Machine-learning estimates, not calculations

At the surrogate r2SCAN+rVV10 level, P-3m1 MgAl2C2(10-11) covered by Im-3m Mo(110) (remark: this method failed a lab check: work of separation) shows a work of interfacial separation of 2.25 J/m². At the surrogate r2SCAN+rVV10 level, Pbam Y4C5(010) covered by Cmcm FeAl6(001) shows a work of interfacial separation of 2.74 J/m². At the surrogate r2SCAN+rVV10 level, Fm-3m Al(100) on P4/mbm Hf3Si2(111) shows a work of interfacial separation of 3.11 J/m². At the surrogate r2SCAN+rVV10 level, Cmcm CaAg(001) on Fd-3m MgAl2O4(110) (remark: this method failed a lab check: work of separation) shows a work of interfacial separation of 1.25 J/m². At the surrogate r2SCAN+rVV10 level, F-43m ZnTe(110) covered by P6/mmm YSi2(10-10) (remark: this method failed a lab check: work of separation) shows a work of interfacial separation of 0.46 J/m². According to surrogate r2SCAN+rVV10, Zn(0001) on Ga2O3(0001) (corundum structure) (remark: this method failed a lab check: a work of adhesion's change between two substrates) has a work of separation (WoS) of 1.15 J/m². At the surrogate r2SCAN+rVV10 level, Fd-3m Pd13Te3(111) covered by P6_3/mmc Mg(0001) shows a work of interfacial separation of 3.29 J/m². At the surrogate r2SCAN+rVV10 level, Fm-3m Pb(100) covered by Fm-3m VH2(110) shows a work of interfacial separation of 1.22 J/m².